Rough figures, taken from calculations and perturbed at random.

In the case of a vacancy of O next to a vacancy of Si in ZrSiO4 (I41/amd) (remark: the host may rearrange around v_O–v_Si(+1); v_O–v_Si can rearrange into a lower defect), the metastable (0/+) defect level below the bottom of the conduction band from approximate HSE is 3.8 eV.
In approximate r²SCAN, the migration barrier within the (0 0 1) plane associated with diffusion of the N_Si-V_Si complex in 4H-SiC (#186, -2 charge state, unpaired electrons: 1) is about 6.05 eV.
Checked the approximate r2SCAN+rVV10 work of interfacial separation for orthorhombic Zn2SnO4(010) [spinel (110)] deposited on tetragonal Cu2CdGeSe4(001) and got about 0.84 J/m2.
The approximate r²SCAN number for the upper limit on E_mig for (1 0 0) in-plane diffusion of diffusion of the Ta_Hf-V_Hf complex in monoclinic HfO2 (#14, -3 charge state) is about 3.54 eV.
